# Learned estimates of DFT results for possibly hypothetical materials (not simulated directly)

Calculations on the Zr2Rh/β-Ga2O3 (010) interface with ML-r2SCAN yield a specific interface energy γi of -2.66 J/m2.

Calculations on the Cu (111)–GeSe monolayer interface with ML-r²SCAN+rVV10 yield a rigid work of separation of 1.21 J/m2.

With ML-r²SCAN with hybrid band edges, we obtain for amorphous Ta0.8Hf0.2O2.06N0.23 on AlGaAs2 (remark: a learned potential made the glass; this method failed a lab check) a ΔEc (Ta0.8Hf0.2O2.06N0.23 relative to AlGaAs2) of 0.36 eV.

Calculations on an InP0.5625As0.4375/Al0.6875In0.3125As heterostructure grown on GaAs(110) with ML-HSE06 with spin–orbit coupling (remark: this method failed a lab check) yield a conduction band offset (In0.3125Al0.6875As relative to InAs0.4375P0.5625) of 0.48 eV.

Calculations on the (11-1) surface of C3H6N4O3 (C2/c) with ML-r2SCAN yield an IP of 6.60 eV.

With ML-r²SCAN+U and HSE06, we obtain for MnO16P4Sn3 (Pm) a high-frequency dielectric constant ε∞ of 3.10.

With ML-r2SCAN, we obtain for the (102) surface of Ag2Se (P43212) an IP of 5.38 eV.

Calculations on the (1 0 2) face of BeCd3Te4 (I-42m) (from the bulk band edges) with ML-HSE06 yield an IP of 5.72 eV.

With ML-r2SCAN, we obtain for Ag3LiS10Sr4Zr2 (C2/m) a modulus of elasticity in shear of 26.1 GPa.

Calculations on CaIrZr (Pnma) with ML-PBEsol yield a bulk modulus K of 87 GPa.

With ML-r²SCAN+U, we obtain for Al and Mn on each other's sites in Ca2MnAlO5 (Ima2) (charge: 0) a close anti-site pair energy of 1.01 eV.

With ML-r2SCAN, we obtain for amorphous Ge63B19Ca18 oxide (remark: a learned potential made the glass) a static dielectric constant of 7.5.

With ML-r²SCAN+rVV10, we obtain for the ZrSiSe–WS2 monolayer interface a rigid work of separation of 0.30 J/m2.

With ML-r2SCAN, we obtain for the (2 1 1) face of CuRh2W (I4/mmm) a work function Φ of 4.60 eV.

With ML-r2SCAN, we obtain for Ca2Nb4YZr (P2/m) an estimated energy gap of 0.00 eV.

Calculations on Rb3S32Ta3W13 (P-6) with ML-r2SCAN yield an electronic part of the relative permittivity at the r²SCAN level of 7.32.

Calculations on the interface between Sb3Al and a-ZrO2 with ML-r2SCAN (remark: a learned potential made the glass) yield an unrelaxed work of adhesion of 1.38 J/m2.

With ML-r²SCAN+rVV10, we obtain for the (0 1 1) face of Bi3InS6 (P21/m) a surface formation energy of 0.39 J/m2.

Calculations on W(110) on CaMoO4(112) (scheelite structure) with ML-r²SCAN+rVV10 with HSE06 band edges yield an electron barrier height of 0.65 eV.

Calculations on TiN (100) (Fm-3m)/AlInN2 (100) (Pmc21) [wurtzite (11-20)] with ML-r²SCAN+rVV10 with HSE06 band edges (remark: this method failed a lab check) yield an electron barrier height of 0.41 eV.

Calculations on HgLi4O6Te (C2) with ML-r2SCAN yield an effective mass of electrons of 0.49 m0.

With ML-r2SCAN, we obtain for the (4-3-11) face of OPd3V (R-3) a work function Φ of 4.62 eV.

With ML-r2SCAN, we obtain for Cu13Sr (Fm-3c) a room-temperature resistivity of 5.5 uOhm cm.

Calculations on CsHMnS (P3m1) with ML-r²SCAN+rVV10 yield an estimated energy gap of 2.24 eV.